Crystal  Space group  System  Theory  Remark  Result
GaAs0.0625P0.375Sb0.5625/AlAs0.625Sb0.375 heterostructure on InP(110)  -  -  ML-HSE06 + SOC  this method failed a lab check  band offset CBM(AlAs0.625Sb0.375) − CBM(GaAs0.0625P0.375Sb0.5625) 0.20 eV
Na4Pu3TiS8  R-3m  -  ML-r2SCAN+rVV10  without LO-TO splitting  top zone-centre optical mode 298 cm^-1
O2Si  P4_12_12, No. 92  (100) facet, from the bulk band edges  ML-HSE06  -  E_vac − E_VBM 9.75 eV
AuSc4TeSe2  P2/m  -  ML-r2SCAN  -  bulk modulus K 79 GPa
CaPtZr2  Cmcm, No. 63  (010) facet  ML-r2SCAN  -  vacuum work function 2.55 eV
ZnHfN2  P3m1  (11-20) surface  ML-r2SCAN  -  surface energy per unit area 1.74 J/m2
P0.58B0.42O2.08 glass  -  -  ML-r2SCAN+rVV10  a learned potential made the glass  mass density ρm 2.37 g cm⁻³
BaC2F6O6S2  Pbcm, No. 57  -  ML-r2SCAN+rVV10  -  effective mass of holes 10.0 m₀
Al2CuO4  Cm, No. 8  -  ML-r2SCAN  -  bulk modulus K 198 GPa
LaSbSn  Cmcm, No. 63  (150) facet  ML-r2SCAN+rVV10  -  vacuum work function 3.92 eV
Ag2BeSSe3Sn  P1, No. 1  -  ML-HSE06  -  estimated band-gap energy 1.50 eV
Mo(110)–In2O3(11−20) (corundum type) interface  -  -  ML-r2SCAN+rVV10  this method failed a lab check  work of separation W_sep 3.19 J/m2